At the ML-r²SCAN level, cubic In7GeIrO8 [F-43m, #216] shows an incompressibility of 126 GPa. According to ML-r2SCAN+rVV10, 1L-MoS2/Cu(111) has an energy per unit area to separate the interface into unrelaxed slabs of 1.00 J m-2.